Machine-learning estimates for known or invented materials (not first-principles results):

Q: What does ML-r²SCAN+rVV10 give for Hf-Al-O-N glass (cation ratio Hf:Al = 83:17, N/(N+O) = 0.22) (remark: a learned potential made the glass)?
A: The modulus of elasticity in tension is 162 GPa.

Q: What does ML-r²SCAN+rVV10 give for Si0.74Al0.14P0.06Y0.06Ox glass (remark: a learned potential made the glass)?
A: The modulus of elasticity in tension is 69 GPa.